Estimates for ideal, clean interfaces

[ML-predicted r2SCAN+rVV10] Pm-3m YMg(111) on Fm-3m Co2FeAl(100): work of separation = 3.3 J m⁻²
[ML-predicted r2SCAN+rVV10] P63/mmc Re(10-10) on I-42d CdSnP2(110) (remark: this method failed a lab check: work of separation): work of separation = 2.86 J m⁻²
[ML-predicted r2SCAN+rVV10] Li(110) in contact with Sr-terminated orthorhombic perovskite-structured SrSnO3(010) (remark: this method failed a lab check: a work of adhesion's change between two substrates): work of separation = 1.09 J m⁻²
[ML-predicted r2SCAN+rVV10] Ti6Ge5(010) [Ibam]/YRh2(100) [Fd-3m] junction: work of separation = 3.57 J m⁻²
[ML-predicted r2SCAN+rVV10] TiRu(100) [Pm-3m]/Ca3PN(100) [Pm-3m] junction (remark: this method failed a lab check: work of separation): work of separation = 2.16 J m⁻²
[ML-predicted r2SCAN+rVV10] ZrB2(11-20) [P6/mmm]/Th(111) [Fm-3m] junction: work of separation = 3.61 J m⁻²
[ML-predicted r2SCAN+rVV10] Ag(001) on Li2O(110) (antifluorite structure) (remark: this method failed a lab check: a work of adhesion's change between two substrates): work of separation = 0.81 J m⁻²
[ML-predicted r2SCAN+rVV10] Zn(0001) on Y2O3(110) (bixbyite structure) (remark: this method failed a lab check: a work of adhesion's change between two substrates): work of separation = 1.12 J m⁻²
[ML-predicted r2SCAN+rVV10] Mo3Te4(01-12) [R-3]/LiAlGe(110) [F-43m] junction (remark: this method failed a lab check: work of separation): work of separation = 0.74 J m⁻²
[ML-predicted r2SCAN+rVV10] TmMg(100) [Pm-3m]/Gd2BiO2(001) [I4/mmm] junction: work of separation = 3.18 J m⁻²
[ML-predicted r2SCAN+rVV10] NbAu2(10-10) [P6/mmm]/MoP(10-11) [P-6m2] junction: work of separation = 4.33 J m⁻²
[ML-predicted r2SCAN+rVV10] P-3m1 PdTe2(0001) on R-3m TlErS2(0001) (remark: this method failed a lab check: work of separation): work of separation = 0.3 J m⁻²
[ML-predicted r2SCAN+rVV10] YH2(111) [Fm-3m]/Hf2Te(001) [C2/m] junction: work of separation = 1.18 J m⁻²
[ML-predicted r2SCAN+rVV10] Nb3Te(110) [Pm-3n]/TbZn(100) [Pm-3m] junction: work of separation = 3.46 J m⁻²
[ML-predicted r2SCAN+rVV10] MnAl(001) [P4/mmm]/SrAg5(0001) [P6/mmm] junction: work of separation = 2.23 J m⁻²
[ML-predicted r2SCAN+rVV10] LaPd3(110) [Pm-3m]/Sr2SnS4(010) [Ama2] junction (remark: this method failed a lab check: work of separation): work of separation = 1.34 J m⁻²
[ML-predicted r2SCAN+rVV10] I4/mmm Na2HgO2(001) on P3121 GeO2(10-11): work of separation = 1.05 J m⁻²
[ML-predicted r2SCAN+rVV10] AgTaF6(001) [P42/mcm]/HfZrO4(001) [P21] [ferroelectric hafnia (100)] junction: work of separation = 0.98 J m⁻²
[ML-predicted r2SCAN+rVV10] ScSi(001) [Cmcm]/Ag3Sn(100) [Pmmn] junction: work of separation = 1.78 J m⁻²
[ML-predicted r2SCAN+rVV10] Ar(110) [Fm-3m]/PtS(101) [P42/mmc] junction: work of separation = 0.14 J m⁻²
[ML-predicted r2SCAN+rVV10] Cmcm ZrSi(001) on Pm-3m PrMg(111): work of separation = 2.02 J m⁻²
[ML-predicted r2SCAN+rVV10] YbHg(111) [Pm-3m]/Os(10-11) [P63/mmc] junction: work of separation = 3.04 J m⁻²
[ML-predicted r2SCAN+rVV10] P63/mmc Ti3Al(10-10) on R-3m RbLaS2(0001) (remark: this method failed a lab check: work of separation): work of separation = 0.31 J m⁻²
[ML-predicted r2SCAN+rVV10] Ce(001) in contact with Hf-terminated aluminium diboride-structured HfB2(0001) (remark: this method has passed no lab check, and failed one on pairs that react): work of separation = 2.95 J m⁻²